| compound | space group | method | predicted onset above band gap [eV] |
|---|---|---|---|
| Ba3Ga4O9 | C222 | ML-r²SCAN shifted to the HSE06 gap | 0.075 |
| KLaNiS3 | R32 | ML-r²SCAN shifted to the HSE06 gap | 0.159 |
| RbBiO2 | R-3c | ML-r²SCAN shifted to the HSE06 gap | 0.213 |
| EuAgF4 | Cmcm | ML-r²SCAN shifted to the HSE06 gap | 0.033 |
| Ti3ZnCdO8 | R-3 | ML-r²SCAN+U shifted to the HSE06 gap | 0.099 |
| Cs6Li2CdB4F22 | Pmc21 | ML-r²SCAN shifted to the HSE06 gap | 0.630 |
| C13H12ClF3O2 | Pm | ML-r²SCAN+rVV10 shifted to the HSE06 gap | 0.053 |
| NaPbSbS3 | P21/m | ML-r²SCAN+rVV10 shifted to the HSE06 gap | 0.239 |
| C20H26Cl4F2N8P4 | P-1 | ML-r²SCAN+rVV10 shifted to the HSE06 gap | 0.058 |
| V2ZnCu9O12 | P21 | ML-r²SCAN shifted to the HSE06 gap | 0.109 |
| Bi7MnV8O32 | P1 | ML-r²SCAN shifted to the HSE06 gap | 0.483 |
| BaSr3Si3GeN8 | I-42d | ML-r²SCAN shifted to the HSE06 gap | 0.285 |
| Zr3Te8O22 | P-1 | ML-r²SCAN shifted to the HSE06 gap | 0.093 |
| PH23C11N8O8 | P21/c | ML-r²SCAN+rVV10 shifted to the HSE06 gap | 0.054 |
| AgHgBeInTe4 | I-4 | ML-r²SCAN+rVV10 shifted to the HSE06 gap | 0.058 |
| Cs6UO6 | R-3 | ML-r²SCAN shifted to the HSE06 gap | 0.713 |